intermetallic SmRh4Ag5 (P4/mmm); ML-r2SCAN; intrinsic resistivity at 300 K: 19.5 uOhm cm
Fe3B3C (Cmcm); ML-PBEsol; intrinsic resistivity at 300 K: 59 uOhm cm
intermetallic PtPb2Bi2 (P4bm); ML-r2SCAN; intrinsic resistivity at 300 K: 55 uOhm cm
francium plutonium sulfide Fr2Pu3S6 (C2/m); ML-PBEsol with spin–orbit coupling; intrinsic resistivity at 300 K: 169 uOhm cm
Ga4Au2C3Se3 (P3m1); ML-r2SCAN; intrinsic resistivity at 300 K: 33.4 uOhm cm
intermetallic IrCu3 (I4/mmm); ML-PBEsol with spin–orbit coupling; intrinsic resistivity at 300 K: 11.7 uOhm cm
intermetallic Ti2Al4Ni6Pt3 (P1); ML-r2SCAN; intrinsic resistivity at 300 K: 44.4 uOhm cm
intermetallic MnAu3Zn2 (Pm); ML-r2SCAN; intrinsic resistivity at 300 K: 15.3 uOhm cm
intermetallic MgHfTiRu3 (P3m1); ML-r2SCAN; intrinsic resistivity at 300 K: 10.9 uOhm cm
L21 SnVCo2; ML-PBEsol; intrinsic resistivity at 300 K: 93 uOhm cm
La2IrZn8 (P4/mmm); ML-r2SCAN; intrinsic resistivity at 300 K: 46.4 uOhm cm
scandium magnesium carbide Sc8MgC6 (R-3); ML-r2SCAN; intrinsic resistivity at 300 K: 56 uOhm cm